A fitted model's guesses for real and hypothetical materials (not simulated directly):

With ML-r2SCAN+rVV10 and r2SCAN, we obtain for RbNdPo2 [R-3m] a polaron mass for electrons of 0.6 m_0.

Calculations on Nd2ScSi3O12 [I41/a, no. 88] with ML-r2SCAN yield a polaron mass for electrons of 4 m_0.